According to ML-DFT-r2SCAN, yttrium disulfide (space group Pnma) has an effective hole mass of 0.62 mₑ.
According to ML-RPBE, the (20-21) surface of TiNbAlC (space group P-3m1) has a RPBE adsorption energy of H of -0.90 eV.
According to ML-r²SCAN+rVV10, amorphous Sc59Ni41 oxynitride with 18% N (remark: a learned potential made the glass) has an elastic modulus of 128 GPa.
According to ML-r²SCAN+rVV10 with HSE06 band edges, a FeNi(101) contact to RbF(100) (remark: this method failed a lab check) has an n-type Schottky barrier height of 2.45 eV.
According to ML-DFT-r2SCAN, non-crystalline Ga$_{0.4}$Hf$_{0.28}$Ba$_{0.24}$La$_{0.08}$O$_x$N$_y$ (N/(N+O) = 0.22) (remark: a learned potential made the glass) has a total dielectric constant (electronic + ionic) of 15.6.
According to ML-DFT-r2SCAN, intermetallic Ti$_3$NiIr$_2$Ga$_3$ (space group P-62m) has an electron-phonon resistivity at 300 K of 61 μΩ·cm.
At the ML model of a learned potential level, non-crystalline As$_{34}$S$_{22}$Se$_{44}$ shows a mass density ρ$_m$ of 3.79 g/cc.
At the ML-r²SCAN+rVV10 level, a neutral vacancy on the O sublattice in Ba$_4$BiAsO$_4$ (space group I4/m) (at the O-rich extreme) shows an E$_f$ of 4.41 eV.
According to ML-DFT-PBEsol, the (31-1) surface of U2Mo2C3 (space group C2/m) has a surface energy γ of 2.12 J/m2.
At the ML-PBEsol+U level, Ba$_2$MnNbSbF$_7$ (space group R-3c) shows a static relative permittivity of 16.1.
At the ML-DFT-r2SCAN level, the (01-12) surface plane of francium tin bromide (Fr$_3$SnBr$_6$) (space group R-3) shows an ionisation energy of 4.76 eV.
At the ML-r²SCAN+rVV10 with HSE06 band edges level, a MgAu(100) contact to BP(111)B, coincidence cell 2 (remark: this method failed a lab check) shows an n-type Schottky barrier height of 1.16 eV.
According to ML-DFT-r2SCAN, the (011) surface of Ca3MgAu2 (space group Immm) has a surface energy γ of 0.67 J/m2.
At the ML-GW (G₀W₀@r²SCAN) level, K$_2$RbH$_3$F$_6$ (space group R-3m) shows a predicted VBM–CBM gap of 11.26 eV.
At the ML-DFT-r2SCAN level, intermetallic Au$_4$Cu$_3$In (space group R3) shows a predicted VBM–CBM gap of 0.00 eV.
According to ML-r²SCAN+rVV10, quasi-harmonic to first order, ZnAlPS (space group Pmm2) has a r2SCAN-calculated average linear thermal expansivity at room temperature of 5.5 ×10⁻⁶ K⁻¹.
At the ML-r²SCAN+rVV10 level, intermetallic Cs$_4$GaAlBi$_4$ (space group Pnma) (temperature: 300) shows an isotope-pure κ$_{ph}$ at room temperature, averaged over directions (BTE, r2SCAN) of 0.285 W/mK.
At the ML-r²SCAN+U level, Co-1212 (Sr$_2$YCu$_2$CoO$_7$) (remark: without LO-TO splitting) shows a maximum zone-center phonon frequency (no LO-TO splitting) of 672 cm-1.
At the ML-HSE06 on a learned potential's paths level, Cu hopping between interstitial positions in rubidium copper sulfide (RbCu$_3$S$_2$) (space group P-3m1) (ion charge: 2, path: the easiest) shows a migration energy of 0.45 eV.
At the ML-HSE06+SOC level, Si0.53125Ge0.46875/Si0.625Ge0.375 on Ge(110) (remark: this method failed a lab check) shows an electron barrier from Si$_{0.53125}$Ge$_{0.46875}$ into Si$_{0.625}$Ge$_{0.375}$ of -0.06 eV.
At the ML-DFT-r2SCAN level, intermetallic La$_2$YZn$_2$Pd$_4$ (space group P6$_3$mc) shows a predicted VBM–CBM gap of 0.00 eV.
According to ML-r²SCAN with HSE06 band edges, a HfN/O-terminated diamond(001) Schottky junction (remark: this method failed a lab check) has an n-type Schottky barrier height of 3.87 eV.
At the ML-r²SCAN with HSE06 band edges level, interstitial H in Li6HfTiS7 (space group P-1) (in the growth that favours it most) (remark: further charges may be stable) shows a formation energy ΔE$_f$ with the Fermi level at the center of the bandgap of 0.83 eV.
According to ML-DFT-r2SCAN, an intermetallic CaPtSn(2 0 1) slab (space group Pnma) has a workfunction of 3.44 eV.
According to ML-DFT-r2SCAN, Ta$_{11}$Nb$_4$Ga$_2$Si$_{24}$C$_3$ (space group P6$_3$/mmc) has an electron-phonon resistivity at 300 K of 51 μΩ·cm.
At the ML-DFT-r2SCAN level, a single Hf ↔ Re site swap in Y$_2$Hf$_2$PaMn$_2$Re$_8$ (space group P2$_1$/m) (charge: 0) shows a formation energy of a close antisite pair of 1.26 eV.
According to ML-DFT-r2SCAN, titanium rhenium carbide (Ti$_3$ReC$_4$) (space group I4/mmm) has a formation energy from the elements of -0.70 eV atom⁻¹.
According to ML-DFT-HSE06, ZnGa2TiO6 (space group Pna21) has a predicted VBM–CBM gap of 4.69 eV.
At the ML-DFT-r2SCAN level, a single Ir ↔ Pt site swap in intermetallic Sc$_6$IrPt$_5$ (space group Cmmm) (charge: 0) shows a formation energy of a close antisite pair of -0.08 eV.
At the ML-r²SCAN+rVV10 level, In$_5$Sb$_3$S$_3$ (space group Pmm2) shows an elastic shear modulus of 14.0 GPa.
According to ML-HSE06+SOC, Ga$_{0.5625}$Al$_{0.4375}$As/Ga$_{0.9375}$In$_{0.0625}$As grown on InP(001) (remark: this method failed a lab check) has an electron barrier from Al$_{0.4375}$Ga$_{0.5625}$As into In$_{0.0625}$Ga$_{0.9375}$As of -0.48 eV.
At the ML-r²SCAN with HSE06 band edges level, TiPdGe on SiGe(001) (remark: this method failed a lab check) shows an n-type Schottky barrier height of 0.62 eV.